Neural-network predictions for materials that may not exist (not calculations):

We ran ML-r2SCAN+rVV10 shifted to the HSE06 gap on RbSbSe2 (space group C2/c) and found that its limiting efficiency of a 0.5-micrometre-thick solar cell based on the direct absorption spectrum is 17.6 %.
We ran ML-DFT (r2SCAN) on InCr6Zn6 (space group Immm) and found that its R at λ = 450 nm is 56.7 %.